# Surrogate-model predictions for known or invented materials (not calculations)

We ran ML-r2SCAN on MoSi3 [R-3m] and found that its vibrational free energy at 600 K is -62 meV atom⁻¹. When HgIO2 [P-421c] is calculated with ML-r²SCAN+rVV10, the vibrational free energy at 600 K is -156 meV atom⁻¹. We ran ML-r2SCAN on Cs3B6O10Cl [R3m] and found that its vibrational free energy at 600 K is -4 meV atom⁻¹. We ran ML-r²SCAN+rVV10 on Rb2PdS2 [Immm] and found that its vibrational free energy at 600 K is -184 meV atom⁻¹.